Co(0001) on HfSiO4(101) (zircon structure) / ML-r2SCAN+rVV10 with HSE06 band edges / Schottky barrier to the conduction band: 3.73 eV